Estimated by a model fitted to DFT

* GaN, nearest-neighbor N_i–Se_N pair: ML-predicted hybrid DFT (HSE06) binding energy (positive if they attract) (Se_N(+1) + N_i(+1) → Se_N–N_i(+2)) -1.78 eV
* m-ZrO2, nearest-neighbor Ga_O–Al_Zr pair: ML-estimated hybrid DFT (HSE06) binding energy (positive if they attract) (between neutral defects) 3.97 eV
* BeO [No. 186], vacancy-assisted diffusion of substitutional F on O sites, wurtzite, +3 charge state: surrogate hybrid DFT (HSE06) migration barrier 2.78 eV
* cubic Y2O3, nearest-neighbor C_i–N_O pair: ML-predicted hybrid DFT (HSE06) binding energy (positive if they attract) (between neutral defects) 2.09 eV
* InGaZnO4 [P2/m], Ag on Zn's site next to Mg on Ga's site, an ordered alloy: estimated hybrid DFT (HSE06) binding energy (positive if they attract) (Ag_Zn(-1) + Mg_Ga(-1) → Ag_Zn–Mg_Ga(-2)) -0.33 eV
* corundum (Al2O3), nearest-neighbor Li_i–Se_O pair: ML-predicted hybrid DFT (HSE06) (remark: shallow levels aren't counted) transition level below conduction band (+4/+3) 8.03 eV
* monoclinic HfO2, nearest-neighbor Re_Hf–Nb_Hf pair: ML-predicted hybrid DFT (HSE06) binding energy (positive if they attract) (Nb_Hf(0) + Re_Hf(0) → Nb_Hf–Re_Hf(0)) 0.13 eV
* BAs [F-43m], Ta migration by the interstitial mechanism, zinc-blende, charge +1: ML-estimated DFT (r2SCAN) migration barrier 2.6 eV
* β-Si3N4 [No. 176], nearest-neighbor Li_Si–C_N pair: surrogate hybrid DFT (HSE06) binding energy (positive if they attract) (C_N(0) + Li_Si(-1) → C_N–Li_Si(-1)) 1.77 eV
* wurtzite AlN [P63mc], interstitial Li next to interstitial Li: ML-hybrid DFT (HSE06) (remark: shallow levels aren't counted) transition level above valence band (+2/0) 4.59 eV
* fluorite CaF2, nearest-neighbor Ni_i–As_F pair: ML-hybrid DFT (HSE06) (remark: shallow levels aren't counted) transition level above valence band (+6/+5) 1.51 eV
* 2H-WSe2, nearest-neighbor Ta_W–Sc_W pair: ML-estimated hybrid DFT (HSE06) (remark: shallow levels aren't counted) transition level above valence band (-1/-2) 0.79 eV
* HfZrO4 [No. 7], nearest-neighbor Sb_Zr–Re_Hf pair, chemically ordered alloy: ML-hybrid DFT (HSE06) binding energy (positive if they attract) (Fermi level at the conduction band's bottom) -0.52 eV
* LiTaO3 [R3c], Ca migration by the interstitial mechanism, rhombohedral, charge +2: surrogate DFT (r2SCAN) migration barrier 2.1 eV
* MgO [Fm-3m], I on O's site next to interstitial Cr: surrogate hybrid DFT (HSE06) binding energy (positive if they attract) (I_O(-1) + Cr_i(0) → I_O–Cr_i(-1)) 0.81 eV
* ZnO, nearest-neighbor Be_i–Ga_Zn pair: estimated hybrid DFT (HSE06) (remark: shallow levels aren't counted) transition level above valence band (+3/+1) 2.35 eV
* diamond-cubic Ge [Fd-3m], Ca on Ge's site next to P on Ge's site: ML-hybrid DFT (HSE06) binding energy (positive if they attract) (between neutral defects) 1.49 eV
* α-quartz GeO2 [No. 152], nearest-neighbor Cl_O–C_Ge pair: estimated hybrid DFT (HSE06) binding energy (positive if they attract) (between neutral defects) 1.35 eV
* rhombohedral perovskite LaAlO3, nearest-neighbor Y_La–Sr_La pair: estimated hybrid DFT (HSE06) (remark: shallow levels aren't counted) transition level above valence band (0/-1) 0.3 eV
* GaAs, nearest-neighbor Mn_Ga–C_As pair: surrogate hybrid DFT (HSE06) binding energy (positive if they attract) (C_As(-1) + Mn_Ga(-1) → C_As–Mn_Ga(-2)) -0.36 eV
* diamond cubic Si [Fd-3m], P on Si's site next to Pd on Si's site: ML-hybrid DFT (HSE06) binding energy (positive if they attract) (between neutral defects) 1.14 eV
* InP, nearest-neighbor Sn_In–Na_In pair: surrogate hybrid DFT (HSE06) (remark: shallow levels aren't counted) transition level above valence band (0/-1) 0.15 eV
* low quartz (SiO2), nearest-neighbor Fe_i–Ge_Si pair: surrogate hybrid DFT (HSE06) binding energy (positive if they attract) (Ge_Si(0) + Fe_i(0) → Ge_Si–Fe_i(0)) 0.49 eV
* GaSb, nearest-neighbor V_Ga–Cu_Ga pair: ML-hybrid DFT (HSE06) binding energy (positive if they attract) (Cu_Ga(-1) + v_Ga(-1) → Cu_Ga–v_Ga(-2)) 0.17 eV
* bixbyite Sc2O3, nearest-neighbor K_i–Y_Sc pair: ML-hybrid DFT (HSE06) (remark: shallow levels aren't counted) transition level above valence band (+1/-1) 5.27 eV
* ceria (CeO2) [No. 225], nearest-neighbor Ta_Ce–Nb_Ce pair: ML-hybrid DFT (HSE06) binding energy (positive if they attract) (Nb_Ce(+1) + Ta_Ce(+2) → Nb_Ce–Ta_Ce(+3)) 0.24 eV
* 4H-SiC, nearest-neighbor Be_i–Mg_C pair: estimated hybrid DFT (HSE06) (remark: shallow levels aren't counted) transition level above valence band (+2/+1) 0.5 eV
* diamond (C), nearest-neighbor Cu_i–As_C pair: ML-estimated hybrid DFT (HSE06) binding energy (positive if they attract) (As_C(+1) + Cu_i(+1) → As_C–Cu_i(+2)) -1.3 eV
* β-Ga2O3 [No. 12], nearest-neighbor Mo_Ga–Fe_Ga pair: ML-estimated hybrid DFT (HSE06) binding energy (positive if they attract) (Fermi level at the host's own trapped hole's level) -0.44 eV
* TiO2 [No. 136], diffusion of interstitial Ta, rutile, +2 charge state: ML-predicted DFT (r2SCAN) migration barrier 2 eV
* ZnTe, nearest-neighbor P_Te–As_Zn pair: ML-predicted hybrid DFT (HSE06) binding energy (positive if they attract) (Fermi level at mid-gap) 0.71 eV
* 2H-WS2 [No. 194], nearest-neighbor Be_i–Y_W pair: surrogate hybrid DFT (HSE06) binding energy (positive if they attract) (between neutral defects) 3.24 eV